# Estimates from a network trained on simulations for known or invented materials (not first-principles results)

formula & space group & functional & predicted band gap [eV] \\
\hline
AgH$_{14}$C$_{14}$N$_{3}$O$_{6}$ & C2/m & ML-HSE06 & 2.99 \\